ML-DFT-HSE06 predicts that barium calcium tungstate (Ba2CaWO6) (C2/m, #12) has an electronic polarizability volume of 17.7 Å³ per formula unit.
ML-r²SCAN+rVV10 gives La3Al9W4S4N4 (P63mc, #186) a volume-normalized absorption cross section of a small nanosphere in water (700–1350 nm) of 4.50 μm²/μm³.
ML-DFT-r2SCAN gives U4Al2Ga8Fe8Au (Immm) a cohesive energy per atom of 4.22 eV per atom.
ML-r²SCAN, against HSE06's band edges gives palladium on the aluminum site (PdAl) in InAl3P4 (P-43m, #215) a min(ET − EV, EC − ET) for the deepest defect level of 1.16 eV.
ML-DFT-r2SCAN gives AgCuCdSiS4 (I-4, #82) a maximum longitudinal piezoelectric stress coefficient of 0.34 C/m2.
ML-r²SCAN+rVV10 predicts that Ba2CuSe3 (Immm, #71) has a D_calc of 5.45 g/cc.
ML-DFT-PBEsol predicts that Ba3Se2O7 (I4/mmm, #139) has a Young's modulus of 99 GPa.
ML-DFT-r2SCAN gives CaBeO2 (Pna21) a highest thickness coupling coefficient k_t² of 11.33 %.